Ba2LaVO6 (R-3, #148) was studied in ML-r²SCAN, where its electron effective mass equals 1.1 m_e.